Estimated by a model fitted to DFT

With ML-predicted r2SCAN+rVV10, we obtain for Fm-3m ScS(100) on Pm-3m Cu3Au(100) an interface separation energy of 1.62 J/m^2. Calculations on cubic HoTl(100) deposited on trigonal Er<sub>2</sub>O<sub>2</sub>Se(01-11) with ML-predicted r2SCAN+rVV10 (remark: this method failed a lab check: work of separation) yield an interface separation energy of 2 J/m^2. With ML-predicted r2SCAN+rVV10, we obtain for cubic MgPd(110) deposited on orthorhombic CaZrO<sub>3</sub>(100) (remark: this method failed a lab check: work of separation) an interface separation energy of 1.46 J/m^2. Calculations on tetragonal Ta<sub>3</sub>B<sub>2</sub>(100) deposited on hexagonal FeSn(10-10) with ML-predicted r2SCAN+rVV10 yield an interface separation energy of 2.98 J/m^2. With ML-predicted r2SCAN+rVV10, we obtain for monoclinic ZrTe<sub>3</sub>(001) deposited on orthorhombic ZnCl<sub>2</sub>(110) (remark: this method failed a lab check: work of separation) an interface separation energy of 0.2 J/m^2. Calculations on AlB2-type ThNi<sub>2</sub>(10-11) deposited on orthorhombic YCuS<sub>2</sub>(001) with ML-predicted r2SCAN+rVV10 (remark: this method failed a lab check: work of separation) yield an interface separation energy of 1.29 J/m^2. With ML-predicted r2SCAN+rVV10, we obtain for the Nb(110)/NbSi<sub>2</sub>(0001) (C40 structure) interface (remark: this method has passed no lab check, and failed one on pairs that react) a work of interfacial separation per unit area of 4.57 J/m^2. Calculations on tetragonal WB(112) deposited on orthorhombic FeAl<sub>3</sub>Si<sub>2</sub>(001) with ML-predicted r2SCAN+rVV10 yield an interface separation energy of 3.37 J/m^2. With ML-predicted r2SCAN+rVV10, we obtain for rhombohedral NiS(11-20) deposited on bct In(101) an interface separation energy of 1.15 J/m^2. With ML-predicted r2SCAN+rVV10, we obtain for cubic TiN(100) deposited on rhombohedral KYS<sub>2</sub>(10-14) (remark: this method failed a lab check: work of separation) an interface separation energy of 0.64 J/m^2. With ML-predicted r2SCAN+rVV10, we obtain for Pnma PdGe(111) on P63mc BeO(10-10) (remark: this method failed a lab check: work of separation) an interface separation energy of 0.84 J/m^2. Calculations on hexagonal YB<sub>2</sub>(11-20) deposited on tetragonal Y<sub>2</sub>BiO<sub>2</sub>(103) with ML-predicted r2SCAN+rVV10 yield an interface separation energy of 1.69 J/m^2.